Machine-learning estimates, not calculations

At the surrogate HSE06 level, a nearest-neighbor pair of a H_i interstitial and silicon replacing an oxygen atom in crystalline InGaZnO4, with Ga and Zn ordered in rows shows a binding energy of the pair in charge state -1 of 1.6 eV.